{"compound": "lanthanum sesquioxide", "space_group": "C2/m, monoclinic", "system": "O vacancy (V_{O})", "method": "ML-hybrid DFT (HSE06)", "remark": "further charges may be stable", "E(+1/0) - E_VBM [eV]": 4.38}
{"compound": "BaSr₂(SiO₃)₂F₂", "space_group": "Cmcm, orthorhombic", "system": "La at the Ba position (La_{Ba}), in the growth that favours it most", "method": "ML-r2SCAN with HSE06 band edges", "remark": "further charges may be stable", "formation energy for E_F in the middle of the band gap [eV]": -0.73}
{"compound": "Fr₂NdCl₅", "space_group": "Pnma, orthorhombic", "system": "(301) face", "method": "ML-r2SCAN+rVV10", "remark": "4f levels left out", "ionization energy [eV]": 6.50}
{"compound": "LiNaAu₂Pb₂O₆", "space_group": "P-4m2, tetragonal", "method": "ML-DD-r2SCANH with spin-orbit coupling", "estimated E_gap [eV]": 2.20}
{"compound": "InAs₀.₈₇₅Sb₀.₁₂₅/Al₀.₀₆₂₅Ga₀.₉₃₇₅Sb heterojunction, pseudomorphic on AlAs₀.₂₅Sb₀.₇₅(001)", "method": "ML-HSE06 + spin-orbit coupling", "remark": "this method failed a lab check", "CBM of the second layer relative to the first layer [eV]": 0.97}
{"compound": "1L Bi₂Te₃/Ru(10-11)", "method": "ML-r2SCAN+rVV10 with HSE06 band edges", "remark": "this method failed a lab check", "electron Schottky barrier [eV]": -0.60}
{"compound": "Zr₂Rh₂GeTe", "space_group": "P-4m2, tetragonal", "method": "ML-DFT (r2SCAN)", "remark": "without LO-TO splitting", "top zone-centre optical mode [cm-1]": 234}
{"compound": "bcc V(110)/rhombohedral NaInS₂(10-14) junction", "method": "ML-r2SCAN+rVV10", "remark": "this method failed a lab check", "work of separation (WoS) [J/m2]": 2.59}
{"compound": "Cu₉H₃₀C₃N₂Cl₄", "space_group": "R-3m, rhombohedral", "method": "ML-hybrid DFT (HSE06)", "high-frequency dielectric constant ε_∞": 3.28}
{"compound": "Li2PdAs", "space_group": "R-3m", "system": "(0001) surface", "method": "ML-DFT (r2SCAN)", "workfunction [eV]": 2.76}
{"compound": "Hf₂₂.₃Lu₉.₁Zr₃.₅O₆₅.₂ glass", "method": "ML-DFT (r2SCAN)", "remark": "a learned potential made the glass", "dielectric constant κ (static)": 18.5}
{"compound": "bcc Na(110)/hexagonal GaN(11-20) junction", "method": "ML-r2SCAN+rVV10", "remark": "this method failed a lab check", "work of separation (WoS) [J/m2]": 0.97}
{"compound": "La₃₅Lu₇.₂O₄₆.₈N₁₁ glass", "method": "ML-r2SCAN+rVV10", "remark": "a learned potential made the glass", "modulus of elasticity [GPa]": 75}
{"compound": "barium chromate(V)", "space_group": "C2/c, monoclinic", "method": "ML-PBEsol+U", "remark": "without LO-TO splitting", "top zone-centre optical mode [cm-1]": 859}
{"compound": "RhCu3Ga3", "space_group": "P63/m", "system": "(21-30) surface", "method": "ML-DFT (r2SCAN)", "surface energy σ [J/m2]": 1.24}
{"compound": "interface between Cu(111) and LaInO₃(100) (orthorhombic perovskite structure)", "method": "ML-r2SCAN+rVV10 with HSE06 band edges", "electron Schottky barrier [eV]": 1.58}